Machine-learning estimates, not calculations

- CaF2 (calcium fluoride) (space group Fm-3m, No. 225), (Ta_Ca–Ga_Ca) defect complex: estimated HSE06 (remark: shallow levels aren't counted) charge-state transition level (3+/2+) referenced to the VBM 4.69 eV
- diamond cubic Si (space group Fd-3m), Pd on Si's site next to interstitial Cl: ML-predicted HSE06 (remark: shallow levels aren't counted) charge-state transition level (+/0) referenced to the VBM 0.58 eV
- sinoite (disilicon dinitride oxide), (O_N–Cl_O) defect complex: ML-estimated HSE06 (remark: shallow levels aren't counted) charge-state transition level (0/2-) referenced to the VBM 5.2 eV
- wurtzite AlN (space group P63mc), C on Al's site next to Na on Al's site: surrogate HSE06 (remark: shallow levels aren't counted) charge-state transition level (-/3-) referenced to the VBM 5.03 eV
- alpha-quartz SiO2 (space group P3221), interstitial Cu next to interstitial Na: ML-predicted HSE06 (remark: shallow levels aren't counted) charge-state transition level (3+/2+) referenced to the VBM 0.91 eV
- alpha-gallium(III) nitride, (K_i–C_i) defect complex: surrogate HSE06 (remark: shallow levels aren't counted) charge-state transition level (2+/+) referenced to the VBM 1.3 eV
- alpha-aluminum oxide, (Fe_i–N_O) defect complex: ML-HSE06 (remark: shallow levels aren't counted) charge-state transition level (+/0) referenced to the VBM 4.28 eV
- β-Si3N4 (space group P63/m), Ag on Si's site next to Be on Si's site: estimated HSE06 (remark: shallow levels aren't counted) charge-state transition level (0/-) referenced to the VBM 0.9 eV
- wurtzite ZnO (space group P63mc), C on O's site next to Si on Zn's site: ML-HSE06 (remark: shallow levels aren't counted) charge-state transition level (+/0) referenced to the VBM 2.51 eV
- rhombohedral perovskite LAO, (V_La–Ti_Al) defect complex: ML-estimated HSE06 (remark: shallow levels aren't counted) charge-state transition level (2-/3-) referenced to the VBM 4.59 eV
- bixbyite yttria, (Zr_Y–Mo_Y) defect complex: surrogate HSE06 (remark: shallow levels aren't counted) charge-state transition level (2+/+) referenced to the VBM 3.73 eV
- baddeleyite-type hafnia, (B_Hf–Al_Hf) defect complex: surrogate HSE06 (remark: shallow levels aren't counted) charge-state transition level (2+/+) referenced to the VBM 0.54 eV